Estimates, from a fitted model

ML-estimated band gap energy [eV]:
Na₂Ge₀.₄₆Sn₀.₅₄As₂: 1.22
Mg₄Cd₃Ga₃Bi₇O₂₂: 2.99
Ho2Te1.8O1.2: 1.53
Ca₃Bi₀.₅₃Pb₀.₄₇N: 0.48
VAg3Se4 (P-43m): 1.09
WS1.85Se0.15: 2.00
Al₀.₇₇In₀.₂₃As₀.₈Sb₀.₂: 1.70
Cs₂OsI₆: 1.15